crystal; space group; system; theory; remark; result
CoGeON; P4/mmm, tetragonal; -; ML-DFT (r2SCAN); without LO-TO splitting; highest zone-center phonon frequency 594 cm-1
YNd₃Ca₄Li₄Se₁₂; Amm2, orthorhombic; -; ML-r²SCAN+rVV10; without LO-TO splitting; highest zone-center phonon frequency 359 cm-1
MgF₂ (100) [P4₂/mnm]/GeO₂ (100) [P4₂/mnm] heterointerface; -; -; ML-r²SCAN+rVV10 with HSE06 band edges; -; valence offset (film less substrate) -2.67 eV
a-Ga₀.₅Sc₀.₅O₁.₂₉N₀.₁₄/4H-SiC stack; -; -; ML-r²SCAN with hybrid band edges; "a learned potential made the glass; this method failed a lab check"; electron barrier -0.03 eV
Lu6MoO12; P31m; -; ML-DFT (r2SCAN); -; formation energy -3.53 eV/atom
BaMn gate on a-HfO₂; -; -; ML-DFT (r2SCAN); "a learned potential made the glass; this method failed a lab check"; effective work function 3.27 eV
YI3; P-31m; -; ML-r²SCAN and r²SCAN+rVV10; -; electronic permittivity 4.11
Ti3Zr on amorphous Al2O3 with 4.5 O/nm² between them; -; -; ML-DFT (r2SCAN); "a learned potential made the glass; this method failed a lab check"; effective work function 3.67 eV
interface between PdCoO₂ and Si (110); -; -; ML-r²SCAN with HSE06 band edges; this method failed a lab check; electron barrier 0.19 eV
Ni5Sc2O12; C2/m; (20-1) surface; ML-DFT (r2SCAN); -; ionization energy 6.37 eV
Pa₂SrO₆ (0 1 0); Pbam, orthorhombic; from the bulk band edges; ML-hybrid DFT (HSE06); -; ionization energy 6.07 eV
PtPdZrGdCa₂; Cmcm, orthorhombic; -; ML-DFT (r2SCAN); -; plasma frequency 2.49 eV